compound, symmetry, theory, ħω of the lowest plasmon [eV]
La₄InTe₇, P3̄m1, ML-r²SCAN+rVV10, 14
Sc₄ZrZn₂Sn, R3̄m, ML-r²SCAN, 14
Nb4Ge3Se5S10, Pmmm, ML-r²SCAN+rVV10, 15
ScAg₂Al₅, P6/mmm, ML-r²SCAN, 14
ZrPtZn₁₁, C2/m, ML-r²SCAN, 13
Ca₂HoPd₃Sn₄, P4̄m2, ML-r²SCAN, 13
SrLaNi₂Si₂, P3̄m1, ML-r²SCAN, 13
HfZrSnC, P6̄m2, ML-r²SCAN, 17
BaPdAu3, Aea2, ML-r²SCAN, 9
ScCoNiSn₂, I4̄, ML-r²SCAN, 15
MgOsIrSn, F-43m, ML-r²SCAN, 19
Tm₃Te₂S, C2/m, ML-r²SCAN, 17